Estimated by a model fitted to DFT

crystal & method & remark & W_sep [J/m^2] \\
\hline
P4/nmm Ta2Se(001) on P-43m Cu3VSe4(110) & ML-estimated r2SCAN+rVV10 & this method failed a lab check: work of separation & 0.48 \\
silicon carbide (110) [F4̄3m]/nickel oxide (100) interface & ML-estimated r2SCAN+rVV10 & - & 2.32 \\